1L PtS2 contacted by Cd(10-10) by ML-r2SCAN+rVV10 -> energy per unit area to separate the interface into unrelaxed slabs 0.5 J m⁻²
1L antimonene contacted by Ru(10-10) by ML-r2SCAN+rVV10 -> energy per unit area to separate the interface into unrelaxed slabs 3.6 J m⁻²
monolayer PtTe2 on V(110) by ML-r2SCAN+rVV10 -> energy per unit area to separate the interface into unrelaxed slabs 2.2 J m⁻²
monolayer ZrS3 on Au(100) by ML-r2SCAN+rVV10 -> energy per unit area to separate the interface into unrelaxed slabs 0.6 J m⁻²
monolayer Bi2Te3 on Ir(100) by ML-r2SCAN+rVV10 -> energy per unit area to separate the interface into unrelaxed slabs 2.9 J m⁻²
1L HfSe2 contacted by Sn(100) by ML-r2SCAN+rVV10 -> energy per unit area to separate the interface into unrelaxed slabs 0.4 J m⁻²
1L WSe2 contacted by 1T-TaSe2 by ML-r2SCAN+rVV10 -> energy per unit area to separate the interface into unrelaxed slabs 0.3 J m⁻²
1L GaSe contacted by Ta2Se by ML-r2SCAN+rVV10 -> energy per unit area to separate the interface into unrelaxed slabs 0.3 J m⁻²
monolayer SnS2 on TaC(100) by ML-r2SCAN+rVV10 -> energy per unit area to separate the interface into unrelaxed slabs 1.3 J m⁻²
1L GaSe contacted by Mo(100) by ML-r2SCAN+rVV10 -> energy per unit area to separate the interface into unrelaxed slabs 4.1 J m⁻²
1L WSi2N4 contacted by Ru(0001) by ML-r2SCAN+rVV10 -> energy per unit area to separate the interface into unrelaxed slabs 0.5 J m⁻²
1L MoSSe (S side down) contacted by PdTe2 by ML-r2SCAN+rVV10 -> energy per unit area to separate the interface into unrelaxed slabs 0.3 J m⁻²
monolayer MoS2 on Ti2CCl2 by ML-r2SCAN+rVV10 -> energy per unit area to separate the interface into unrelaxed slabs 0.3 J m⁻²
monolayer SnO on Al(110) by ML-r2SCAN+rVV10 -> energy per unit area to separate the interface into unrelaxed slabs 0.6 J m⁻²
monolayer MoSSe (Se side down) on Pb(100) by ML-r2SCAN+rVV10 -> energy per unit area to separate the interface into unrelaxed slabs 0.4 J m⁻²
1L MoSSe (S side down) contacted by Au(100) by ML-r2SCAN+rVV10 -> energy per unit area to separate the interface into unrelaxed slabs 0.8 J m⁻²